Surrogate-model predictions

Formula & Symmetry & System & Functional & Result \\
\hline
InGaZnO4 & P2/m & 1NN complex of an interstitial O atom with a single S atom replacing O, an ordered alloy & ML-predicted HSE06 & equilibrium binding energy at the valence band's top 0.78 eV \\
α-quartz SiO2 & - & Ca on Si's site next to Mg on Si's site & ML-HSE06 & binding energy (positive if they attract) (Ca_Si(0) + Mg_Si(-1) → Ca_Si–Mg_Si(-1)) 3.08 eV \\
β-Ga2O3 & - & Li atom occupying a Ga site next to interstitial F & ML-estimated HSE06 & binding energy (attraction positive) for Li_Ga(-1) + F_i(0) → Li_Ga–F_i(-1) 1.43 eV \\
diamond-cubic Ge & Fd-3m & Zn on Ge's site next to interstitial O & ML-HSE06 & binding energy (positive if they attract) (Zn_Ge(-2) + O_i(0) + 2 h⁺ → Zn_Ge–O_i(0)) 0.21 eV \\